Properties predicted by machine learning for possibly hypothetical materials (not simulated directly)

Formula	Symmetry	System	Theory	Remark	Result
a-As0.27Sb0.09Se0.64	-	-	ML-r2SCAN+D3	a learned potential made the glass	formation energy -0.04 eV/atom
BaNbO4(001) surface	P-1, triclinic	from the bulk band edges	ML-DFT (r2SCAN)	-	ionisation energy 5.99 eV
CrSi/Si(111) stack, with B segregation	-	-	ML-r2SCAN with HSE06 band edges	this method failed a lab check	electron Schottky barrier 0.60 eV
VSi2/CdZnTe2(001) stack	-	-	ML-DFT (r2SCAN)	-	interface energy per unit area 1.67 J/m2
Y4Ga3Ni	P4/mmm, tetragonal	-	ML-DFT (r2SCAN)	-	Drude plasma frequency 3.70 eV
In0.6875Al0.3125As/Hg0.125Cd0.8125Mg0.0625S0.4375Se0.5625 on CdS(001)	-	-	ML-HSE06 with spin–orbit coupling	this method failed a lab check	band offset VBM(first layer) − VBM(second layer) 0.82 eV
Mg2AlSbS2	Cmc21, orthorhombic	-	ML-DFT (r2SCAN)	-	incompressibility 55 GPa
Mg4Ti3VCu2Ge6	P4/mmm, tetragonal	-	ML-DFT (r2SCAN)	-	formation energy from the elements -0.37 eV/atom
amorphous Al73N27 at 2.591 g/cm³	-	-	ML-r2SCAN+rVV10	a learned potential made the glass	formation energy -0.53 eV/atom
NiCu6Sn	P63/mmc, hexagonal	-	ML-DFT (r2SCAN)	-	formation energy from the elements 0.03 eV/atom
Tm4RuTe	Pnma, orthorhombic	-	ML-DFT (r2SCAN)	-	incompressibility 64 GPa
Ti9In15IrPd6	P-62m, hexagonal	-	ML-DFT (r2SCAN)	-	shear elastic modulus 46.6 GPa
V3B2/ZnS(110) stack	-	-	ML-r2SCAN with HSE06 band edges	this method failed a lab check	electron Schottky barrier 1.09 eV
Rb6InP3(010) surface	P1, triclinic	from the bulk band edges	ML-r2SCAN+rVV10	-	ionisation energy 1.99 eV
Hf(0001)/single-layer WSe2 contact	-	-	ML-r2SCAN+rVV10	-	ideal work of separation (unrelaxed) 1.67 J/m2
Pt2RhAl(100) surface	Fm-3m, cubic	-	ML-RPBE	-	RPBE-calculated hydrogen adsorption energy ΔE_H* -0.37 eV
film of TbMg(110) (Pm-3m) on Ba2ZrS4(001) (I4/mmm)	-	-	ML-r2SCAN+rVV10	this method failed a lab check	ideal work of separation 1.19 J/m2
CrMn4C3	Cmcm, orthorhombic	-	ML-DFT (r2SCAN)	-	incompressibility 167 GPa
SrCu4O3	Pbcn, orthorhombic	-	ML-DFT (r2SCAN)	-	electron effective mass m* 1.13 m_e
Ga7Ru3Au14	I4/mmm, tetragonal	-	ML-DFT (r2SCAN)	-	electron-phonon resistivity at 300 K 28.5 μΩ·cm
Td-MoTe2/single-layer MoSi2N4 contact	-	-	ML-r2SCAN+rVV10 with HSE06 band edges	this method failed a lab check	electron Schottky barrier 1.03 eV
Fm-3m RaF2(111) on P63/m PrBr3(10-10)	-	-	ML-r2SCAN+rVV10	this method failed a lab check	ideal work of separation 0.25 J/m2
BaEuAl4Zn9Ag	P1, triclinic	-	ML-DFT (r2SCAN)	-	formation energy from the elements -0.21 eV/atom
Ni4B3/diamond(110) stack	-	-	ML-DFT (r2SCAN)	-	interface energy per unit area 3.99 J/m2
Ni0.45Hf0.39Ta0.1Nb0.06 metallic glass	-	-	ML-DFT (r2SCAN)	a learned potential made the glass; the modulus is about 15% above a fully relaxed glass's	Young's modulus 106 GPa
Ti5Ta5P6	Amm2, orthorhombic	-	ML-vdW-DF3-opt2	-	predicted VBM–CBM gap 0.00 eV
Mg2AgZn	P4/mmm	(101) surface	ML-DFT (r2SCAN)	-	WF 3.87 eV
In3AlAs4	P-43m, cubic	Te_i	an ML model of the study of a defect (r2SCAN+rVV10, against HSE06's band edges)	further charges may be stable	mid-gap defect formation energy in the most favourable chemical-potential limit 2.80 eV
Ti2Bi3RuO10	Cmcm, orthorhombic	-	ML-DFT (r2SCAN)	-	r2SCAN-calculated ε_inf 7.84
In5GaSiTe10	C2/c, monoclinic	-	ML-r2SCAN+rVV10	-	predicted VBM–CBM gap 0.84 eV
film of Sb3La on a-Al2O3	-	-	ML-DFT (r2SCAN)	a learned potential made the glass	work of separation W_sep without relaxation 1.09 J/m2
Sn3GeO8	Immm, orthorhombic	H_i	an ML model of the study of a defect (r2SCAN, against HSE06's band edges)	further charges may be stable	mid-gap defect formation energy in the most favourable chemical-potential limit -0.49 eV